Machine-learning estimates, not calculations

film of tetragonal neodymium oxybromide (001) on perovskite calcium stannate (010) | estimated r2SCAN+rVV10 | work of separation 0.5 J/m²
film of MoSi2-type OsAl₂(001) on tetragonal thallium indium ditelluride (211) | estimated r2SCAN+rVV10 | work of separation 1.1 J/m²
film of cubic PtAl(111) on hexagonal titanium(10-11) | estimated r2SCAN+rVV10 | work of separation 4.7 J/m²
film of cubic strontium manganite (110) on cubic copper niobium selenide (110) | estimated r2SCAN+rVV10 | work of separation 0.9 J/m²
film of 1T-PtTe₂(0001) on monoclinic niobium diarsenide (20-1) | estimated r2SCAN+rVV10 | work of separation 0.7 J/m²
film of cubic lanthanum antimonide (100) on cubic germanium telluride (110) | estimated r2SCAN+rVV10 (remark: this method failed a lab check: work of separation) | work of separation 0.6 J/m²
film of antifluorite diiridium phosphide (111) on indium monoselenide (0001) [P6₃/mmc] | estimated r2SCAN+rVV10 (remark: this method failed a lab check: work of separation) | work of separation 1.3 J/m²
P63/m Nb3S4(11-20) on Fm-3m YN(100) | estimated r2SCAN+rVV10 (remark: this method failed a lab check: work of separation) | work of separation 1.2 J/m²
tantalum(110) bonded to magnesium fluoride (101) | estimated r2SCAN+rVV10 (remark: this method failed a lab check: a work of adhesion's change between two substrates) | work of separation 0.9 J/m²
film of cubic lead titanate (100) on trigonal CaMg₂Bi₂(0001) | estimated r2SCAN+rVV10 | work of separation 1.3 J/m²
Fd-3m ScNi2(100) on Cmcm ZrGe2(010) | estimated r2SCAN+rVV10 | work of separation 3.4 J/m²
film of D03 triiron aluminide (100) on cubic PmPo(100) | estimated r2SCAN+rVV10 | work of separation 2 J/m²
film of orthorhombic CaAg(001) on D022 NbGa₃(112) | estimated r2SCAN+rVV10 | work of separation 1.9 J/m²
film of cubic sodium fluoride (100) on PbFCl-type NdSF(001) | estimated r2SCAN+rVV10 | work of separation 0.3 J/m²
Pm-3m PrCd(111) on Fm-3m Rh(111) | estimated r2SCAN+rVV10 | work of separation 3.8 J/m²
Fm-3m Co(111) on Pnma IrGe(101) | estimated r2SCAN+rVV10 | work of separation 3.7 J/m²
film of cubic ZrRu(100) on chalcopyrite silver aluminum telluride (110) | estimated r2SCAN+rVV10 (remark: this method failed a lab check: work of separation) | work of separation 2.7 J/m²
lanthanum(001) bonded to indium tantalate (010) | estimated r2SCAN+rVV10 (remark: this method failed a lab check: a work of adhesion's change between two substrates) | work of separation 2.8 J/m²
film of tetragonal PZT 50/50 (100) [perovskite (110)] on cubic gallium arsenide (100) | estimated r2SCAN+rVV10 | work of separation 1.5 J/m²
osmium(0001) bonded to Zr-terminated strontium zirconate (010) | estimated r2SCAN+rVV10 (remark: this method failed a lab check: a work of adhesion's change between two substrates) | work of separation 1.7 J/m²
film of rutile ruthenium dioxide (100) on orthorhombic platinum silicide (100) | estimated r2SCAN+rVV10 | work of separation 2.3 J/m²
film of trigonal tin diselenide (0001) on orthorhombic strontium zinc oxide (001) | estimated r2SCAN+rVV10 | work of separation 0.5 J/m²
C2/c BiVO4(110) on Pmc21 AlGaN2(110) [wurtzite (10-10)] | estimated r2SCAN+rVV10 | work of separation 1.4 J/m²
film of cubic YbHg(111) on trigonal Ni₂In₃(01-11) | estimated r2SCAN+rVV10 | work of separation 1.9 J/m²